# Properties predicted by machine learning for possibly hypothetical materials

When the Pd(110)/single-layer BiOI junction is calculated with ML-r2SCAN+rVV10, the unrelaxed work of separation is 1.08 J/m².
We ran ML-r2SCAN+rVV10 on the Au(100)/single-layer HfS$_{2}$ junction and found that its unrelaxed work of separation is 0.63 J/m².
When monolayer GeSe on TaC(100) is calculated with ML-r2SCAN+rVV10, the unrelaxed work of separation is 0.90 J/m².
When monolayer α-In2Se3 (tetrahedral In down) on Al(110) is calculated with ML-r2SCAN+rVV10, the unrelaxed work of separation is 0.71 J/m².
We ran ML-r2SCAN+rVV10 on the Ag(100)/single-layer Bi$_{2}$Se$_{3}$ junction and found that its unrelaxed work of separation is 0.83 J/m².
We ran ML-r2SCAN+rVV10 on the Pd(100)/single-layer arsenene junction and found that its unrelaxed work of separation is 2.19 J/m².
When the In(101)/single-layer HfSe$_{2}$ junction is calculated with ML-r2SCAN+rVV10, the unrelaxed work of separation is 0.48 J/m².
When monolayer MoSi2N4 on HfN(100) is calculated with ML-r2SCAN+rVV10, the unrelaxed work of separation is 0.83 J/m².